| compound | symmetry | case | functional | remark | result |
|---|---|---|---|---|---|
| Sc2BaSe4 | Pnma, No. 62 | Mg-on-Sc substitution (Mg_{Sc}) | ML-HSE06 | further charges may be stable | (0/-1) level relative to the valence band maximum 0.0 eV |
| GaO1.29N0.14/GaSb stack | - | - | ML-r²SCAN with hybrid band edges | a learned potential made the glass; this method failed a lab check | conduction band offset (CBO, Ga1O1.29N0.14 minus GaSb) 0.0 eV |